Cs4OI2 (I4/mmm) by ML-DFT (r2SCAN) -> shear modulus G 5.0 GPa